Surrogate-model predictions

{"formula": "P63/mmc Ti2AlC(0001) on Fm-3m HoS(100)", "xc": "ML-estimated r²SCAN+rVV10", "separation work [J/m2]": 2.32}
{"formula": "cubic Na(110) with a hexagonal TaS₂(0001) overlayer", "xc": "ML-estimated r²SCAN+rVV10", "separation work [J/m2]": 1.77}
{"formula": "TiO₂(110) (P4₂/mnm) with a trigonal Co₂AlSi₂(0001) overlayer", "xc": "ML-estimated r²SCAN+rVV10", "remark": "this method failed a lab check: work of separation", "separation work [J/m2]": 1.03}
{"formula": "orthorhombic GeSe(001) with a monoclinic LaTaO₄(001) overlayer", "xc": "ML-estimated r²SCAN+rVV10", "separation work [J/m2]": 0.46}
{"formula": "cubic Nb₃Ge(110) with a cubic Ag(100) overlayer", "xc": "ML-estimated r²SCAN+rVV10", "separation work [J/m2]": 2.76}
{"formula": "I4/m Nb5Se4(110) on Pm-3m ThTe(100)", "xc": "ML-estimated r²SCAN+rVV10", "separation work [J/m2]": 2.3}
{"formula": "rhombohedral NaHF₂(112̄0) with a cubic Ag(110) overlayer", "xc": "ML-estimated r²SCAN+rVV10", "remark": "this method failed a lab check: work of separation", "separation work [J/m2]": 0.39}
{"formula": "Ag(111) coating on ζ-Fe2N-type V₂C(111)", "xc": "ML-estimated r²SCAN+rVV10", "remark": "this method has passed no lab check, and failed one on pairs that react", "ideal work of separation (W_sep) [J/m2]": 2.39}